La(111)/CaMoO4(112) interface / ML-r2SCAN+rVV10 with HSE06 band edges / electron injection barrier: 0.48 eV